Learned estimates of DFT results for known or invented materials:

ML-r2SCAN predicts that the (112) surface of CsGdZnO3 [Cmcm] (from the bulk band edges) has an ionization potential of 4.6 eV.
ML-r2SCAN+rVV10 predicts that tetragonal Br3CuFr(103) [I4/mmm] (from the bulk band edges) has an ionization potential of 6.2 eV.
ML-r2SCAN predicts that the (001) surface of PdTiO4 [C2/c] (from the bulk band edges) has an ionization potential of 7.2 eV.
ML-r2SCAN+rVV10 predicts that orthorhombic Al2Te4V(110) [Cmmm] (from the bulk band edges) has an ionization potential of 4.8 eV.